Learned estimates of DFT results:

When Ca7PbNb16O32 (Cm, monoclinic) is calculated with ML-HSE06, the predicted Eg is 1.60 eV.